Crystal & Space group & Case & Method & Remark & Result \\
\hline
copper platinum selenide CuPt$_{2}$Se$_{4}$ & Fd$\bar{3}$m & - & ML-r2SCAN+rVV10 & - & second-order elastic constant C$_{12}$ 80 GPa \\
Hg(SH)F & P212121 & (010) surface & ML-DFT-r2SCAN & - & estimated E$_{g}$(surface) 2.32 eV \\
lithium lanthanum vanadium oxide LiLa$_{2}$VO$_{6}$ & P2$_{1}$/c & - & ML-DFT-r2SCAN & - & estimated dE_g/d ln V 0.24 eV \\
AgHgSeBr & Pmma & H at an interstitial site, optimal growth conditions for forming the defect & ML-r2SCAN+rVV10 with HSE06 band edges & further charges may be stable & formation energy in the +1 charge state with the Fermi level at the valence band maximum 0.45 eV \\
Pd$_{5}$Pt$_{3}$ intermetallic & P4/mmm & - & ML-DFT-r2SCAN & - & atomization energy per atom with SOC 4.55 eV atom⁻¹ \\
rubidium magnesium sulfide Rb$_{2}$MgS$_{2}$ & Ibam & - & ML-DFT-r2SCAN & - & tensile modulus 23.8 GPa \\
BaPdAuIn intermetallic & R3m & - & ML-DFT-r2SCAN & - & magnetic moment per atom 0.001 μB/atom \\
Ba$_{3}$Mg$_{2}$V$_{2}$ intermetallic & Immm & - & ML-DFT-r2SCAN & - & gravimetric heat capacity at constant volume (298 K) 0.307 J g⁻¹ K⁻¹ \\
Cd2Cu2AgO5 & P-42m & - & ML-r2SCAN+U+rVV10 & - & cell volume per atom 13.0 Å3/atom \\
scandium indium chromium sulfide ScIn$_{2}$CrS$_{6}$ & R3 & vanadium-on-In substitution & ML-DD-RSH-CAM & further charges may be stable & (1−/0) charge transition level below the CBM 0.83 eV \\
MgTh4Pd15 & P4/mmm & - & ML-DFT-r2SCAN & - & ε$_{2}$^inter(1.25 eV) 5.59 \\
Lu2Pd2O7 & Pmm2 & - & ML-r2SCAN + SOC & - & spin-splitting strength α in the conduction band 0.0818 eV Å \\
chalcopyrite-type CuPN$_{2}$ & - & - & ML-DFT-r2SCAN & - & absolute value of the hydrostatic piezoelectric charge coefficient 0.00 pC/N \\
Pt$_{7}$V intermetallic & Im$\bar{3}$m & - & ML-DFT-r2SCAN & - & spectral reflectance R(λ) at 550 nm 72.3 % \\
ordered UGeTe$_{0.75}$Se$_{0.25}$ & P4/nmm & - & ML-r2SCAN+rVV10 & - & μ$_{0M}$ 0.024 T \\
Mn2NbV3O12 & Pccn & - & ML-r2SCAN+U shifted to the HSE06 gap & - & Δn(589 nm) 0.27 \\